Estimated by a model fitted to DFT

crystal	functional	remark	W$_{sep}$ [J m⁻²]
cubic Rb$_{2}$TeCl$_{6}$(111)/trigonal CaCd$_{2}$P$_{2}$(0001)	surrogate r2SCAN+rVV10	-	0.44
emplectite BiCuS$_{2}$(001)/MoSi2-type OsAl$_{2}$(001)	surrogate r2SCAN+rVV10	-	1.81
bcc Nb(100)/tetragonal Ta$_{4}$N$_{5}$(001)	surrogate r2SCAN+rVV10	-	3.62
cubic CoSi(100)/triclinic Te$_{3}$SeO$_{8}$(001)	surrogate r2SCAN+rVV10	this method failed a lab check: work of separation	0.78
orthorhombic CsS(010)/orthorhombic Ag$_{2}$SiO$_{3}$(010)	surrogate r2SCAN+rVV10	-	0.99
cubic KZnF$_{3}$(110)/γ-AgI(110)	surrogate r2SCAN+rVV10	-	0.27
P21/c Ca3WO6(10-1) on P4/nmm AgLaOS(001)	surrogate r2SCAN+rVV10	-	0.75
Fm-3m Co2FeAl(111) on Cmcm AgCuS(001)	surrogate r2SCAN+rVV10	this method failed a lab check: work of separation	2.91
hexagonal NbN(10$\bar{1}$0)/cubic SrCl$_{2}$(111)	surrogate r2SCAN+rVV10	this method failed a lab check: work of separation	0.25
CsCl-type NdCd(110)/monoclinic TaON(100)	surrogate r2SCAN+rVV10	this method failed a lab check: work of separation	1.77
Fm-3m HoS(100) on R-3 Pd20Te7(01-12)	surrogate r2SCAN+rVV10	-	1.88
rhombohedral CaSnF$_{6}$(01$\bar{1}$2)/tetragonal InGaAs$_{2}$(100) [zincblende (110)]	surrogate r2SCAN+rVV10	-	0.52
tetragonal Mo$_{5}$Ge$_{3}$(110)/cubic ZrOS(110)	surrogate r2SCAN+rVV10	this method failed a lab check: work of separation	1.63
cubic BaS(100)/trigonal Ho$_{2}$O$_{2}$Se(0001)	surrogate r2SCAN+rVV10	-	0.49
hexagonal MgB$_{2}$(10$\bar{1}$0)/cubic Mo$_{3}$Ge(111)	surrogate r2SCAN+rVV10	-	5.99
P6/mmm YbSi2(11-20) on P6/mmm TaB2(10-12)	surrogate r2SCAN+rVV10	-	2.77